Estimated by a model fitted to DFT

Within surrogate r2SCAN, Br interstitial migration in bulk 2H-tungsten disulfide (q = +1) is found to have a migration barrier of 0.73 eV.
Fe interstitial migration in zincblende zinc selenide (q = +2) was studied in ML-estimated r2SCAN, where its migration barrier equals 0.54 eV.
Ag interstitial migration in zincblende zinc sulphide (q = +2) was studied in ML-estimated r2SCAN, where its migration barrier equals 0.44 eV.
Within surrogate r2SCAN, diffusion of the Cu_{C}-V_{C} complex in 4H-silicon carbide (q = -1) is found to have a migration barrier of 4.53 eV.
Within surrogate r2SCAN, P interstitial migration in zircon-type hafnium silicate (q = +1) is found to have a migration barrier of 1.08 eV.
Within estimated HSE06, W interstitial migration in zincblende gallium phosphide (q = +3) is found to have a migration barrier of 1.77 eV.
Within ML-r2SCAN, diffusion of the C_{Si}-V_{Si} complex in diamond-cubic silicon (q = 0) is found to have a migration barrier of 2.67 eV.
F interstitial migration in anatase titanium dioxide (q = -1) was studied in surrogate HSE06, where its migration barrier equals 0.5 eV.
He interstitial migration in fluorite-type cobalt disilicide was studied in surrogate r2SCAN, where its migration barrier equals 0.33 eV.
Within ML-estimated r2SCAN, Mo interstitial migration in zincblende cadmium telluride (q = +2) is found to have a migration barrier of 0.72 eV.
Within ML-estimated r2SCAN, B interstitial migration in cuprite copper(I) oxide (q = -1) is found to have a migration barrier of 0.89 eV.
Within surrogate r2SCAN, Sr migration by the vacancy mechanism in ZrO2 [P42/nmc] (tetragonal, on Zr's site, paired with a vacancy of Zr, charge -6) is found to have a migration barrier of 3.27 eV.